Estimates for ideal, clean interfaces

ML-predicted r2SCAN+rVV10 predicts that R3m MoS2(0001) on P42/m La2Pd2O5(110) has a work of separation of 0.65 J/m².
ML-predicted r2SCAN+rVV10 gives YIr2(110)/TiAlN2(001) [rock salt (100)] a work of separation of 3.19 J/m².
ML-predicted r2SCAN+rVV10 predicts that Fddd TiSi2(111) on Fm-3m Pt(111) has a work of separation of 4.37 J/m².
ML-predicted r2SCAN+rVV10 gives P4/nmm SnO(001) on Fm-3m CsF(100) a work of separation of 0.16 J/m².
ML-predicted r2SCAN+rVV10 predicts that LuTaO4(010)/Bi2O2Se(101) has a work of separation of 0.37 J/m².
ML-predicted r2SCAN+rVV10 gives Pt2Ge3(001)/Ta5B6(010) a work of separation of 3.43 J/m².
ML-predicted r2SCAN+rVV10 gives IrO2(100)/MgSe2(110) (remark: this method failed a lab check: work of separation) a work of separation of 1.81 J/m².
ML-predicted r2SCAN+rVV10 predicts that FeRh(100)/rhombohedral LaAlO3(10-14) (remark: this method failed a lab check: work of separation) has a work of separation of 1.71 J/m².
ML-predicted r2SCAN+rVV10 gives Nb2GaC(0001)/Pd2Si(10-10) a work of separation of 4.39 J/m².
ML-predicted r2SCAN+rVV10 gives Nb(110)/SnO2-terminated BaSnO3(001) (remark: this method failed a lab check: a work of adhesion's change between two substrates) a work of separation of 3.46 J/m².
ML-predicted r2SCAN+rVV10 predicts that Ni3Sn4(100)/LaPt2(100) has a work of separation of 2.65 J/m².
ML-predicted r2SCAN+rVV10 gives Zr3O(0001)/MgB9N(0001) (remark: this method failed a lab check: work of separation) a work of separation of 3.68 J/m².
ML-predicted r2SCAN+rVV10 gives Ca3SiO(110)/MgPSe3(0001) a work of separation of 1.07 J/m².
ML-predicted r2SCAN+rVV10 predicts that Fm-3m Al(100) on Pbcn FeAl3Si2(001) has a work of separation of 2.07 J/m².
ML-predicted r2SCAN+rVV10 predicts that Fddd TiGe2(111) on P63mc CuI(11-20) (remark: this method failed a lab check: work of separation) has a work of separation of 0.54 J/m².
ML-predicted r2SCAN+rVV10 predicts that P63/mmc PdTe(0001) on Pnnm Ti2Se(100) has a work of separation of 3.29 J/m².